Machine-learning estimates, not calculations

HfZrO4 (hafnium zirconate) in #7, B_Hf–Vac_O complex, an ordered alloy by ML-estimated HSE => binding energy (positive if bound) for B_Hf[-1] + Vac_O[+2] -> (B_Hf–Vac_O)[+1] 1.75 eV
2H-MoS2 in P63/mmc, In on Mo's site next to interstitial Be by surrogate HSE => binding energy (positive if bound) for E_F = E_v + E_g/2 1.88 eV
zinc-blende GaAs in F-43m, Si on As's site next to interstitial N by estimated HSE => binding energy (positive if bound) for n-type limit, E_F = E_c -0.12 eV
monoclinic zirconium(IV) oxide, N_O–Zn_Zr complex by ML-predicted HSE => binding energy (positive if bound) for N_O[+2] + Zn_Zr[-2] -> (N_O–Zn_Zr)[0] 1.81 eV
ZnTe (zinc telluride), Sc_Zn–Fe_i complex by ML-estimated HSE => binding energy (positive if bound) for neutral defects 0.27 eV
CuAu-type InGaAs2, Al_Ga–Te_As complex, an ordered alloy by surrogate HSE => binding energy (positive if bound) for E_F = E_v + E_g/2 -0.03 eV
β-trisilicon tetranitride, Sb_Si–Zr_Si complex by estimated HSE => binding energy (positive if bound) for Sb_Si[+1] + Zr_Si[0] -> (Sb_Si–Zr_Si)[+1] 0.06 eV
rutile GeO2 in P42/mnm, As on Ge's site next to interstitial Cl by surrogate HSE => binding energy (positive if bound) for As_Ge[-1] + Cl_i[-1] -> (As_Ge–Cl_i)[-2] 0.6 eV
diamond cubic Si in Fd-3m, interstitial Cr next to interstitial vanadium (V, which isn't a vacancy) by ML-predicted HSE => binding energy (positive if bound) for E_F = E_v + E_g/2 0.62 eV
rutile tin(IV) oxide, Mg_Sn–N_O complex by ML-estimated HSE => binding energy (positive if bound) for Mg_Sn[0] + N_O[+4] -> (Mg_Sn–N_O)[+4] 3.84 eV
AlN (aluminium nitride), La_Al–N_i complex by ML-HSE => binding energy (positive if bound) for neutral defects 0.46 eV
α-beryllium monoxide, Si_Be–Fe_i complex by ML-predicted HSE => binding energy (positive if bound) for Si_Be[+2] + Fe_i[+3] -> (Si_Be–Fe_i)[+5] -3.53 eV